Surrogate-model predictions for real and hypothetical materials (not simulated directly)

crystal, space group, case, method, remark, E_form (E_F at midgap) [eV]
Ca2LaAgS4, P2/m, "Zr replacing La, growth conditions most conducive to defect formation", ML-r2SCAN+rVV10 with HSE06 band edges, further charges may be stable, 0.72
HfO2, P42/nmc, "W on Hf's site, in the growth that favours it most", ML-r2SCAN with HSE06 band edges, further charges may be stable, 0.86